# A fitted model's guesses for real and hypothetical materials

Calculations on BiRb2S4Y (space group P2/m) with ML-r2SCAN+rVV10 yield an average electron effective mass of 0.46 m₀. With ML-r2SCAN+U, we obtain for Cr8Cu7NiO32 (space group P-1) an average electron effective mass of 10.2 m₀. Calculations on Cs3F16Mg3Mo (space group P21/c) with ML-r2SCAN+U yield an average electron effective mass of 26.5 m₀. Calculations on CdFe2F6 (space group P42/mnm) with ML-r2SCAN+U+rVV10 yield an average electron effective mass of 0.50 m₀.